Approximate values from a learned model.

With ML-HSE06 hybrid DFT, we obtain for a (10-11)-oriented surface of In6TeS12 in No. 148 (from the bulk band edges) a VBM depth below vacuum of 6.53 eV. Calculations on a (312)-oriented surface of strontium magnesium tungstate (Sr2MgWO6) in No. 87 (from the bulk band edges) with ML-HSE06 hybrid DFT yield a VBM depth below vacuum of 6.03 eV. Calculations on a (201)-oriented surface of Fe6OF11 in No. 50 (from the bulk band edges) with ML-HSE06 hybrid DFT yield a VBM depth below vacuum of 5.74 eV. Calculations on the (110) surface of Rb2LiInF6 in Fm-3m (from the bulk band edges) with ML-r2SCAN meta-GGA yield a VBM depth below vacuum of 9.03 eV. Calculations on a (21-30)-oriented surface of Ba3InBi3 in No. 176 (from the bulk band edges) with ML-r²SCAN+rVV10 yield a VBM depth below vacuum of 3.32 eV. With ML-r2SCAN meta-GGA, we obtain for a (011)-oriented surface of Zr2CoRhBi2 in No. 6 (from the bulk band edges) a VBM depth below vacuum of 4.08 eV. Calculations on a (101)-oriented surface of MnSnGeO5 in No. 62 (from the bulk band edges) with ML-r²SCAN+rVV10 yield a VBM depth below vacuum of 5.61 eV. Calculations on a (021)-oriented surface of GdYO2(OH)2 in No. 6 (from the bulk band edges) with ML-HSE06 hybrid DFT yield a VBM depth below vacuum of 6.38 eV. Calculations on a (11-1)-oriented surface of LiCdCoF6 in No. 15 (from the bulk band edges) with ML-r²SCAN+U yield a VBM depth below vacuum of 8.65 eV. With ML-r²SCAN+U, we obtain for the (112) surface of CaMnFe(AsO4)2(O2) in P-1 (from the bulk band edges) a VBM depth below vacuum of 7.93 eV. Calculations on the (10-1) surface of PbCd7Zn8Se8S8 in P1 (from the bulk band edges) with ML-r2SCAN meta-GGA yield a VBM depth below vacuum of 5.53 eV. Calculations on a (130)-oriented surface of BaCaCdP2 in No. 36 (from the bulk band edges) with ML-r²SCAN+rVV10 yield a VBM depth below vacuum of 3.22 eV. Calculations on the (121) surface of ZnAs2P2Ru in Pcca (from the bulk band edges) with ML-r2SCAN meta-GGA yield a VBM depth below vacuum of 5.14 eV. Calculations on a (201)-oriented surface of K6Er2Mo5WO24 in No. 8 (from the bulk band edges) with ML-r2SCAN meta-GGA (remark: 4f levels left out) yield a VBM depth below vacuum of 6.84 eV. Calculations on a (011)-oriented surface of GeMo2O6 in No. 58 (from the bulk band edges) with ML-HSE06 hybrid DFT yield a VBM depth below vacuum of 6.11 eV. Calculations on a (100)-oriented surface of MgTiRhGa in No. 4 (from the bulk band edges) with ML-r2SCAN meta-GGA yield a VBM depth below vacuum of 3.97 eV. With ML-HSE06 hybrid DFT, we obtain for the (001) surface of Bi3ScSe6 in P21/m (from the bulk band edges) a VBM depth below vacuum of 5.62 eV. With ML-r²SCAN+rVV10, we obtain for a (100)-oriented surface of Sn2Sb2SeSO14 in No. 31 (from the bulk band edges) a VBM depth below vacuum of 8.15 eV. Calculations on a (01-2)-oriented surface of Na4SrAl4Ge4S7O10 in No. 2 (from the bulk band edges) with ML-r2SCAN meta-GGA yield a VBM depth below vacuum of 6.38 eV. With ML-HSE06 hybrid DFT, we obtain for a (021)-oriented surface of AgRuF6 in No. 35 (from the bulk band edges) a VBM depth below vacuum of 9.06 eV. With ML-HSE06 hybrid DFT, we obtain for a (01-15)-oriented surface of AgIrS2 in No. 166 (from the bulk band edges) a VBM depth below vacuum of 5.88 eV. With ML-r2SCAN meta-GGA, we obtain for a (221)-oriented surface of Ba2InVO6 in No. 225 (from the bulk band edges) a VBM depth below vacuum of 5.77 eV. Calculations on a (10-11)-oriented surface of BaLaPO5 in No. 152 (from the bulk band edges) with ML-r2SCAN meta-GGA yield a VBM depth below vacuum of 5.68 eV. With ML-r²SCAN+rVV10, we obtain for a (10-11)-oriented surface of BaCu4P10 in No. 160 (from the bulk band edges) a VBM depth below vacuum of 4.23 eV. With ML-r2SCAN meta-GGA, we obtain for a (11-20)-oriented surface of Ba5(SbO4)3F in No. 176 (from the bulk band edges) a VBM depth below vacuum of 5.27 eV. With ML-r2SCAN meta-GGA, we obtain for the (11-20) surface of In4AlAs5 in R3m (from the bulk band edges) a VBM depth below vacuum of 5.05 eV. Calculations on a (21-30)-oriented surface of RbMnNpO6 in No. 149 (from the bulk band edges) with ML-HSE06 hybrid DFT yield a VBM depth below vacuum of 7.19 eV. With ML-HSE06 hybrid DFT, we obtain for the (001) surface of Bi3ScTa12O36 in Pm (from the bulk band edges) a VBM depth below vacuum of 7.63 eV. Calculations on a (001)-oriented surface of CdSn2N4 in No. 5 (from the bulk band edges) with ML-HSE06 hybrid DFT yield a VBM depth below vacuum of 5.37 eV. Calculations on a (100)-oriented surface of zinc antimonate (ZnSb2O6) in No. 15 (from the bulk band edges) with ML-HSE06 hybrid DFT yield a VBM depth below vacuum of 8.81 eV. With ML-r2SCAN meta-GGA, we obtain for a (001)-oriented surface of CaC(AsO4)2 in No. 12 (from the bulk band edges) a VBM depth below vacuum of 5.58 eV. With ML-r²SCAN+U, we obtain for a (101)-oriented surface of titanium(III) oxide (Ti2O3) in No. 71 (from the bulk band edges) a VBM depth below vacuum of 3.44 eV.